Compound	Space group	Functional	Result
ZrMn₂Nb₇CuNi₆	No. 12	ML-DFT-r2SCAN	plasma frequency 2.26 eV
Y5Al2Ag6As3Rh15	P4/mmm	ML-DFT-r2SCAN	plasma frequency 3.17 eV
Sc₂Ru₅InGe₂	No. 47	ML-DFT-r2SCAN	plasma frequency 3.70 eV
CaLa₂Se₃	No. 164	ML-r2SCAN+rVV10	plasma frequency 3.11 eV
NiSnAs	No. 31	ML-DFT-r2SCAN	plasma frequency 4.63 eV
Sr₂MgIr₂Ga	No. 20	ML-DFT-r2SCAN	plasma frequency 2.76 eV
CaTi₄Ir₅	No. 123	ML-DFT-r2SCAN	plasma frequency 3.81 eV
Mn3Ge	P42/n	ML-DFT-r2SCAN	plasma frequency 1.50 eV
In₂Ti₆N₇	No. 164	ML-DFT-r2SCAN	plasma frequency 3.69 eV
Fe₃Pd₁₂Pt	No. 123	ML-DFT-r2SCAN	plasma frequency 4.97 eV
Ga₃Ge₁₃Rh₂C₂	No. 223	ML-DFT-r2SCAN	plasma frequency 2.73 eV
Ti₂MnIr₂AuAl₂	No. 25	ML-DFT-r2SCAN	plasma frequency 2.47 eV
La₂RhZr₂	No. 38	ML-DFT-r2SCAN	plasma frequency 2.76 eV
Ba₂Ag₁₂Al₅	No. 166	ML-DFT-r2SCAN	plasma frequency 3.64 eV
Zr₁₂P₃H₂C₄Se₃	No. 187	ML-DFT-r2SCAN	plasma frequency 2.72 eV
CrRhPdZn	No. 119	ML-DFT-r2SCAN	plasma frequency 2.54 eV
Hf₃Si₃PdRh₂	No. 160	ML-DFT-r2SCAN	plasma frequency 2.36 eV
SrZrNi	No. 129	ML-DFT-r2SCAN	plasma frequency 3.31 eV
Zr₄SiC₂Te	No. 187	ML-DFT-r2SCAN	plasma frequency 3.65 eV
ScRhTi	No. 62	ML-DFT-r2SCAN	plasma frequency 2.38 eV
YIn3	Pm-3m	ML-DFT-r2SCAN	plasma frequency 6.48 eV
Ca2Pd3In9	C222	ML-DFT-r2SCAN	plasma frequency 3.89 eV
CaPdBi₂	No. 63	ML-DFT-r2SCAN	plasma frequency 4.09 eV
ordered V₅Ge₁.₅Si₁.₅	No. 42	ML-DFT-r2SCAN	unscreened plasma frequency ωp from the r²SCAN functional 1.78 eV
BiScS₂	No. 15	ML-r2SCAN+rVV10, from the Fermi surface	mean free-carrier plasma frequency ωpl 4.45 eV
Zr₂Pd₃Zn₂	No. 12	ML-DFT-r2SCAN	plasma frequency 3.48 eV
Zn₃Cu₂₄Ni₂Sn₃	No. 8	ML-DFT-r2SCAN	plasma frequency 5.58 eV
Y₃Mn₂In₃	No. 38	ML-DFT-r2SCAN	plasma frequency 2.29 eV
Zr6SiB11	P-62m	ML-DFT-r2SCAN	plasma frequency 3.77 eV
La₃AuSn₃	No. 12	ML-DFT-r2SCAN	plasma frequency 1.61 eV
LaPdCo	No. 194	ML-DFT-r2SCAN	plasma frequency 1.95 eV
La2RhPdC	P4/mmm	ML-r2SCAN+rVV10	plasma frequency 4.50 eV